Estimates for ideal, clean interfaces

[ML-estimated r2SCAN+rVV10] CrB-type NiB(110) grown on antiperovskite Ti3InN(100): ideal work of separation (W_sep) = 4.3 J/m^2
[ML-estimated r2SCAN+rVV10] anti-ThCr2Si2-type Gd2BiO2(101) grown on orthorhombic HfTe5(010): ideal work of separation (W_sep) = 0.8 J/m^2
[ML-estimated r2SCAN+rVV10] CsCl-type LiTl(111) grown on foordite SnNb2O6(100) (remark: this method failed a lab check: work of separation): ideal work of separation (W_sep) = 1.4 J/m^2
[ML-estimated r2SCAN+rVV10] cubic AcH2(111) grown on hcp Er(0001): ideal work of separation (W_sep) = 1.7 J/m^2
[ML-estimated r2SCAN+rVV10] P6/mmm La10Si8O3(10-10) on Pm-3m RuAl(110): ideal work of separation (W_sep) = 3 J/m^2
[ML-estimated r2SCAN+rVV10] defect chalcopyrite ZnAl2Se4(100) grown on cubic Cs2TeBr6(100): ideal work of separation (W_sep) = 0.1 J/m^2
[ML-estimated r2SCAN+rVV10] tetragonal Zr5Te4(110) grown on tetragonal K2PdCl4(111) (remark: this method failed a lab check: work of separation): ideal work of separation (W_sep) = 1 J/m^2
[ML-estimated r2SCAN+rVV10] oP10-CrB4(101) grown on cubic TaIr3(100): ideal work of separation (W_sep) = 5.5 J/m^2
[ML-estimated r2SCAN+rVV10] Pm-3n V3Sn(100) on R-3m HgIn(01-12): ideal work of separation (W_sep) = 2.2 J/m^2
[ML-estimated r2SCAN+rVV10] fcc Au(110) grown on perovskite LaLuO3(100) (remark: this method failed a lab check: work of separation): ideal work of separation (W_sep) = 1.1 J/m^2
[ML-estimated r2SCAN+rVV10] NiAl(110) on LiF(110) (rock salt structure) (remark: this method failed a lab check: a work of adhesion's change between two substrates): separation work = 0.7 J/m^2
[ML-estimated r2SCAN+rVV10] monoclinic CuAl(11-2) grown on chalcopyrite AgGaTe2(110) (remark: this method failed a lab check: work of separation): ideal work of separation (W_sep) = 1.2 J/m^2